These calculated values have been blurred a little, so none is exact.

Note that the approximate r2SCAN (VASP, relaxed) segregation energy from the bulk for the S dopant occupying the Ge position at site 6, next to 3 Ti and 4 Ge, within amorphous Ti0.50(Si,Ge)0.50 in contact with Si0.5Ge0.5 (sample 1) is about -2.4 eV.
With the approximate r2SCAN functional, the lowest energy found relative to the nearest pair (charge +1, 4.33 Å apart) for the (La_Al–F_O) defect complex in sapphire (alumina) works out to 0.4 eV.
Using approximate r2SCAN, we find that the upper bound on the migration barrier (within the (1 0 0) plane) for the Sr–vacancy pair moving on the Zr sublattice in monoclinic zirconia (P2_1/c, monoclinic, q=-6) (remark: The guest and the vacancy have formal charges of one sign, so they may repel, and be kept together only by the definition) is 3.60 eV.
Approximate r2SCAN puts the upper bound on the migration barrier (in all three dimensions) for Mo interstitial migration in orthorhombic hafnium oxide (Pca2_1, polar orthorhombic, q=+2) (remark: If the spin changes on the way, to 2 unpaired electrons, the barrier in r2SCAN could be as low as 2.79 eV; If the spin changes on the way, to 2 unpaired electrons, the barrier in HSE06 could be as low as 2.98 eV) at 4.0 eV.
The entry for P on S's site next to Se on S's site in 2H-MoS2 (P63/mmc) (remark: P_S–Se_S(-1) has its parts in two layers) records the approximate HSE06 binding energy (positive if they attract) (between neutral defects) as 0.06 eV.
The approximate r2SCAN result for the top of the highest hop in which the guest moves of C migration by the vacancy mechanism in ZrSiO4 (I41/amd, zircon-type, on O's site, paired with a vacancy of O, charge -2) is 4.04 eV.
Approximate PBE0 predicts the transition level above valence band (+3/+2) for the (N_O–N_O) defect complex in A-type lanthanum oxide (remark: a level of N_O–N_O may be missing) to be 2.74 eV.
The value we adopt for the approximate HSE06 binding energy (positive if they attract) (between neutral defects) of the (Vac_O–Zn_In) defect complex in bixbyite indium oxide is 2.58 eV.
Evaluating the transition level below conduction band (+3/+1) for the (H_i–Vac_O) defect complex in monoclinic zirconia (P2_1/c) (remark: the atom fills the vacancy) with approximate HSE06 gives 3.2 eV.
In this work, the binding energy (positive if they attract) (between neutral defects) for the (Mg_Ga–In_Ga) defect complex in beta-gallium oxide at the approximate HSE06 level is about -0.14 eV.
Question: For Ta solute in W at 650 K, what is the segregation energy at the deepest site in approximate r2SCAN? Answer: about -0.35 eV.
If you need the conduction offset (film less substrate) for the hexagonal Ba4Ta2O9(0001)/spinel ZnCr2O4(111) heterojunction, approximate r2SCAN+rVV10 with HSE06 band edges gives 0.35 eV.
